Estimates, from a fitted model

# ML-estimated formation enthalpy [eV/at.]; ML-estimated melting point T_m [K]
La0.53Ho0.47 | -0.05, 1300
Ta3Bi (space group P4/mmm, no. 123) | 0.00, 2000
Rb2O5 | -0.81, 620
SrBr6 | -1.06, 450
Na2PdO3 | -1.25, 1300
Pr(SbO3)3 | -2.07, 1700
Ca0.1Mg0.9O | -3.11, 2500
LaRh | -0.71, 1500
BClO | -1.89, 380
K6Pt2O7 | -1.35, 1100
Li3Sn | -0.40, 1100
Cd41Gd8 (space group R-3, no. 148) | -0.24, 1000
Tb2Be2CO7 | -3.14, 1700
Ru5In | 0.07, 1900
TiCo2Bi | -0.22, 1400
Sb5Pb4 | -0.07, 640
VCo2 | -0.14, 1500
CaNd2B2O7 | -3.41, 1800
Li3BH6 | -0.36, 600
Ho2Zr2Sc15Sb2As12 | -1.37, 2200
Ni2TiGe | -0.57, 1700
BaMnCl6 (space group R-3m, no. 166) | -1.75, 720
ZrFe | -0.19, 1800
Na3WBrO3 | -2.02, 1200